According to ML-hybrid DFT (HSE06), HoTa3F6 (P63/mcm) has a static ε_r of 9.2. According to ML-hybrid DFT (HSE06), triclinic ZrIn₂RuSe₇ (P1̄) has a static ε_r of 22.2. At the ML-PBE0 level, hexagonal BaBrF₃ (P6̄m2) shows a static ε_r of 12.8. According to ML-DFT (r2SCAN), rhombohedral BiNb₃(VO₄)₆ (R3) has a static ε_r of 27.0. According to ML-DFT (r2SCAN), Sr4Eu6O13 (Iba2) has a static ε_r of 18.9. According to ML-PBEsol+U, monoclinic Ba₂Ni(OH)₆ (P2₁/c) has a static ε_r of 13.7. At the ML-r2SCAN and r2SCAN+rVV10 level, tetragonal TlInTe₂ (thallium indium ditelluride) (I4/mcm) shows a static ε_r of 29.9. According to ML-PBEsol+U, orthorhombic Ni₃Ta₂O₈ (Cmce) has a static ε_r of 9.3.